Estimated by a model fitted to DFT

With ML-hybrid DFT (HSE06), we obtain for Cl migration by the vacancy mechanism in Si2N2O (Cmc21) (orthorhombic, on N's site, paired with a vacancy of N, charge -1) a migration barrier of 4.79 eV. Calculations on Zr interstitial migration in bulk 2H-tungsten disulfide (q=+2) with surrogate DFT (r2SCAN) yield a migration barrier of 1.53 eV.